Machine-learning estimates, not calculations

| crystal | theory | remark | ideal work of separation [J/m^2] |
|---|---|---|---|
| InP (110) [F-43m] grown on Rb2O (111) [Fm-3m] | ML-predicted r2SCAN+rVV10 | - | 0.3 |
| NbGa3 (112) [I4/mmm] grown on CoGa (110) [Pm-3m] | ML-predicted r2SCAN+rVV10 | - | 2.6 |
| Ti2GaC (0001) [P63/mmc] grown on Sc3InN (111) [Pm-3m] | ML-predicted r2SCAN+rVV10 | - | 4.2 |
| Ru7B3 (0001) [P63mc] grown on AlP (111)B [F-43m] | ML-predicted r2SCAN+rVV10 | this method failed a lab check: work of separation | 3.8 |
| Mg (0001) [P63/mmc] grown on NiAs (10-11) [P63/mmc] | ML-predicted r2SCAN+rVV10 | - | 2 |
| HoMg (110) [Pm-3m] grown on YbIn (110) [Pm-3m] | ML-predicted r2SCAN+rVV10 | - | 2.1 |
| Pm-3m LiTl(100) on F-43m AlP(110) | ML-predicted r2SCAN+rVV10 | this method failed a lab check: work of separation | 1 |
| Al2O3 (01-12) [R-3c] grown on KrF2 (101) [I4/mmm] | ML-predicted r2SCAN+rVV10 | - | 1 |
| LaNi2 (110) [Fd-3m] grown on ZnTe (110) [F-43m] | ML-predicted r2SCAN+rVV10 | this method failed a lab check: work of separation | 1.8 |
| PtCoO2 (0001) [R-3m] grown on LaGa2 (0001) [P6/mmm] | ML-predicted r2SCAN+rVV10 | - | 5.1 |
| ZnSe2 (100) [Pa-3] grown on Na3OCl (100) [Pm-3m] | ML-predicted r2SCAN+rVV10 | - | 1.1 |
| LaSeF (10-10) [P63/mmc] grown on CsN3 (100) [I4/mcm] | ML-predicted r2SCAN+rVV10 | - | 0.4 |
| Re (0001) [P63/mmc] grown on V3Sn (110) [Pm-3n] | ML-predicted r2SCAN+rVV10 | - | 5.6 |
| I4/mcm CuAl2(211) on Pm-3m SmRh(100) | ML-predicted r2SCAN+rVV10 | - | 4 |
| RuSi (110)/Au (111) interface | ML-predicted r2SCAN+rVV10 | this method has passed no lab check, and failed one on pairs that react | 2.4 |
| NiSb2 (010) [Pnnm] grown on LiGa (110) [Fd-3m] | ML-predicted r2SCAN+rVV10 | - | 1.2 |